ML estimates for known or invented materials (not calculations):

When monoclinic Fe4 Mg1 O5 (C2/m) is calculated with ML-r2SCANh (remark: without LO-TO splitting), the ω_max(Γ) is 534 cm⁻¹.
We ran ML-r2SCAN on orthorhombic ordered Y15As7Se1.5S10.5 (Immm) and found that its r2SCAN electronic dielectric constant is 8.3.
When amorphous Zn34In30W27Mg9 oxide is calculated with ML-r2SCAN (remark: a learned potential made the glass), the static k value is 14.4.
When the (10-14) face of rhombohedral Hf1 In1 S2 (R-3m) is calculated with ML-r2SCAN, the ΔE_ads(OOH) at the r²SCAN level is 2.67 eV.
When the CuF(OH) homobilayer is calculated with ML-r2SCAN+rVV10 (remark: this method failed a lab check), the energy per unit area required to separate the layers is 0.862 J/m².
We ran ML-r2SCAN+rVV10 on Pb(111) on BaO(001) (rock salt structure) (remark: this method failed a lab check) and found that its reversible work per unit area to separate the interface into two free surfaces is 0.53 J/m².
We ran ML-RPBE on the (041) face of orthorhombic Os1 Pd3 Tl2 (Cmmm) and found that its E_ads(N) from RPBE is 0.52 eV.
We ran ML-r2SCAN with hybrid band edges on the Zr0.8Ta0.2O2.1–InGaP2 interface (remark: a learned potential made the glass; this method failed a lab check) and found that its ΔEc (Zr0.8Ta0.2O2.1 relative to InGaP2) is 1.41 eV.
When cadmium-site mercury in orthorhombic Be2 Cd1 Se3 (Fdd2) is calculated with ML-HSE06 (remark: further charges may be stable), the E(+/0) - E_VBM is 0.01 eV.
We ran ML-r2SCAN with hybrid band edges on amorphous Al0.8Sc0.2O1.5 on SiGe (remark: a learned potential made the glass; this method failed a lab check) and found that its ΔEc (Al0.8Sc0.2O1.5 relative to SiGe) is 2.23 eV.
We ran ML-HSE06 on In on Zn's site in ZnSe (P63mc) (remark: further charges may be stable) and found that its E(+/0) - E_VBM is 2.43 eV.
When monoclinic O9 Sn2 Ta2 (C2/c) is calculated with ML-HSE06 (remark: without LO-TO splitting), the ω_max(Γ) is 905 cm⁻¹.